# Estimates from a network trained on simulations for known or invented materials (not simulated directly)

With ML-r2SCAN, we obtain for ZnZr<sub>2</sub>Ag [P4/mmm] a bulk modulus of elasticity of 110 GPa.

With ML-r2SCAN, we obtain for Cr<sub>3</sub>Rh [C2] a bulk modulus of elasticity of 125 GPa.

Calculations on Mg<sub>2</sub>V<sub>6</sub>O<sub>13</sub> [C2/m] with ML-r2SCAN+U yield a bulk modulus of elasticity of 148 GPa.

Calculations on Bi<sub>2</sub>MgSbO<sub>6</sub> [P2/c] with ML-r2SCAN yield a bulk modulus of elasticity of 116 GPa.

With ML-r2SCAN+rVV10, we obtain for C2H6OTaF [P21/m] a bulk modulus of elasticity of 20 GPa.

Calculations on Y<sub>12</sub>Ir<sub>6</sub>Ga [Im-3] with ML-r2SCAN yield a bulk modulus of elasticity of 75 GPa.

With ML-r2SCAN, we obtain for Pd<sub>5</sub>CaSe [P4/mmm] a bulk modulus of elasticity of 122 GPa.

Calculations on La<sub>4</sub>Hf<sub>10</sub>P<sub>3</sub>N<sub>8</sub> [Imma] with ML-r2SCAN yield a bulk modulus of elasticity of 157 GPa.